Cs2KLu3F12 (Iba2, orthorhombic) by ML-r2SCAN+rVV10 => hole effective mass mp* 13 m_e
BaCu(PO4)F (P2_12_12_1, orthorhombic) by ML-r2SCAN => hole effective mass mp* 9 m_e
NaGeSbO5 (C2/c, monoclinic) by ML-r2SCAN => hole effective mass mp* 4 m_e
C12H18N2O3S (P-1, triclinic) by ML-r2SCAN+rVV10 => hole effective mass mp* 12 m_e
NiPtCl6 (P-31c, trigonal) by ML-r2SCAN+U+rVV10 => hole effective mass mp* 4 m_e
CdV2F12 (P2_1, monoclinic) by ML-r2SCAN+U => hole effective mass mp* 20 m_e
PuLi2GeSe4 (Ama2, orthorhombic) by ML-r2SCAN => hole effective mass mp* 2.4 m_e
SrBr2 (Pnnm, orthorhombic) by ML-r2SCAN+rVV10 => hole effective mass mp* 2.5 m_e
SnGePb2Cl8 (I4/mcm, tetragonal) by ML-r2SCAN+rVV10 => hole effective mass mp* 1.2 m_e
KInSeO (Cm, monoclinic) by ML-r2SCAN => hole effective mass mp* 1.2 m_e
Fe9Si12B3O40NH8 (Cm, monoclinic) by ML-r2SCAN+U => hole effective mass mp* 32 m_e
NaEr3Cr4Si2N12O6 (P-1) by ML-r2SCAN+U => hole effective mass mp* 5 m_e
Li3SbSe4 (Pna21) by ML-r2SCAN+rVV10 => hole effective mass mp* 1.6 m_e
Sr3LaRhO6 (R-3c) by ML-r2SCAN => hole effective mass mp* 4 m_e
C8H18O12Bi (P-1) by ML-r2SCAN+rVV10 => hole effective mass mp* 10 m_e
K2TiBr4Cl2 (C2/m) by ML-r2SCAN+rVV10 => hole effective mass mp* 1.3 m_e
NH4CuPO4·H2O (Pmn2_1, orthorhombic) by ML-r2SCAN+rVV10 => hole effective mass mp* 4 m_e
ScVIr2Sb2 (Pmn2_1, orthorhombic) by ML-r2SCAN => hole effective mass mp* 0.9 m_e
Ca3CuO4 (P4/mmm, tetragonal) by ML-r2SCAN => hole effective mass mp* 0.7 m_e
TaNbCo2Sn2 (Pm) by ML-r2SCAN => hole effective mass mp* 1.4 m_e
Rb3TlO3 (P21) by ML-r2SCAN => hole effective mass mp* 15 m_e
Fr2ZnF5 (P4/mmm, tetragonal) by ML-r2SCAN => hole effective mass mp* 2.1 m_e
In2SnI8 (C2/m, monoclinic) by ML-r2SCAN+rVV10 => hole effective mass mp* 1.5 m_e
Mg2Nb3V9O17F11 (C2/c) by ML-r2SCAN+U => hole effective mass mp* 10 m_e